Neural-network predictions for known or invented materials

With ML-DFT-r2SCAN, we obtain for a Eu contact to Ga₂AsP (110) an interfacial energy of -2.46 J/m². With ML-DFT-r2SCAN, we obtain for a Ti contact to BP (110) an interfacial energy of -0.93 J/m². Calculations on a HfSi₂ contact to CdSe (0001) with ML-DFT-r2SCAN yield an interfacial energy of -0.47 J/m². Calculations on a TiIr₃ contact to ZnO (0001) with ML-DFT-r2SCAN yield an interfacial energy of 0.00 J/m².